# Estimates from a network trained on simulations for possibly hypothetical materials

With ML-r2SCAN on a learned potential's paths, we obtain for Mg migration by the interstitial mechanism in Mg8TeSe7 in F-43m (charge: 2, path: the easiest) a diffusion barrier of 0.90 eV.